Machine-learning estimates (not first-principles results)

ML-r2SCAN predicts that Zr7Ta (space group Fm-3m) has a resistivity at 300 K of 59 μΩ cm. ML-r2SCAN gives CuZn₄ (space group I4/m) a resistivity at 300 K of 4.9 μΩ cm.